Predictions of a model fitted to DFT for materials that may not exist (not first-principles results).

Formula	Space group	Method	Mean interband ε2 from 800 to 2500 nm
monoclinic IrLa4NS2	P2/m	ML-r2SCAN+rVV10	9.3
Li12HfZr2Sc	I4mm	ML-r2SCAN	40.1
tetragonal InCo2Se2	I4/mmm	ML-r2SCAN+rVV10	14.5
hexagonal Ni12Bi2P7	P-6	ML-r2SCAN	47.9